The numbers that follow are not calculations or measurements: all are machine-learned estimates of what the specified method would give. Some random noise has been added.

In the ML-hybrid DFT (HSE06) description of the Sc-Co pair (Sc_i–Co_i) in zinc-blende AlAs (F-43m), the association energy for neutral pair from neutral constituents (positive = bound) is 0.9 eV.
Using ML-r2SCAN+rVV10, we find that the relaxed film-substrate work of separation for an interface holding Cl at an areal density of 2.8 nm^-2 between CuZn(110) and CoSi(110) (remark: this method has passed no lab check, and failed one on pairs that react) is 1.5 J/m2.
Based on ML-DFT (r2SCAN), the bulk-to-interface segregation energy for an interface between Nb (bcc) and Si(001) containing an interstitial Zn atom (remark: an idealized interface) is estimated at about -1.99 eV.
Using ML-r2SCAN+rVV10, we find that the relaxed work of separation (impurity left on the energetically preferred surface) for an overlayer of Mo(110) on Mo2N(001) with 12.0 atoms of Cr per square nanometre at the buried interface (remark: this method has passed no lab check, and failed one on pairs that react) is 4.8 J/m2.
The table lists the ML-DFT (r2SCAN) relaxed separation work for the Ag(001)/α-cristobalite-structured SiO2(111) stack with F at a coverage of 1.00 ML between the layers (remark: not checked against measurements) as 1.0 J/m2.
Going by ML-DFT (r2SCAN), the bulk-to-interface transfer energy (dopant energy at the best interface site minus that in the semiconductor) for H at an interstitial site located at the Si(001)/YGa6 boundary (remark: an idealized interface) should be -1.4 eV.
With ML-hybrid DFT (HSE06), the E_b (neutral defects, positive means attraction) for Se on C's site next to interstitial vanadium in 3C-SiC (F-43m) is -0.15 eV.
